These calculated values have been blurred a little, so none is exact.

Property: binding energy (positive if they attract) (between neutral defects); system: Zn replacing Cu next to a vacant O site in cuprite (Cu₂O); approximate hybrid DFT (HSE06) value: 0.21 eV.
The entry for Ca replacing Al next to Ca replacing Al in α-Al₂O₃ (R3̄c, #167) records the approximate hybrid DFT (HSE06) binding energy (positive if they attract) (between neutral defects) as 0.93 eV.
Our approximate hybrid DFT (HSE06) estimate of the binding energy (positive if they attract) (between neutral defects) for Zn replacing Ga next to an interstitial H atom in ZB GaAs is 1.77 eV.
For a substitutional In dopant next to a substitutional Sb dopant in diamond-cubic Ge (Fd3̄m, #227), we find the approximate hybrid DFT (HSE06) binding energy (positive if they attract) (between neutral defects) to be 1.25 eV.
Estimated binding energy (positive if they attract) (between neutral defects) for S replacing N next to S replacing N in wurtzite GaN (P6₃mc, #186) (approximate hybrid DFT (HSE06)): about -0.78 eV.
Within the approximate hybrid DFT (HSE06) approximation, the binding energy (positive if they attract) (between neutral defects) for Cl replacing S next to Mo replacing W in tungstenite (WS₂) (P6₃/mmc, #194) takes the value 0.13 eV.
The approximate hybrid DFT (HSE06) data give the binding energy (positive if they attract) (between neutral defects) for F replacing O next to an interstitial H atom in zircon-type HfSiO₄ as about 4.04 eV.
Approximate hybrid DFT (HSE06) predicts the binding energy (positive if they attract) (between neutral defects) for Ga replacing Ti next to a vacant O site in rutile (TiO₂) (remark: sensitive to the host's soft mode) to be 2.75 eV.
We report the approximate hybrid DFT (HSE06) binding energy (positive if they attract) (between neutral defects) for S replacing O next to an interstitial H atom in low quartz (SiO₂) as 0.57 eV.
Next is Ta on Hf's site next to interstitial H in HfO2 (Pca21), where approximate hybrid DFT (HSE06) puts the binding energy (positive if they attract) (between neutral defects) at about 3.04 eV.
The approximate hybrid DFT (HSE06) number for the binding energy (positive if they attract) (between neutral defects) of N replacing O next to S replacing O in beta-Ga₂O₃ is about 0.4 eV.
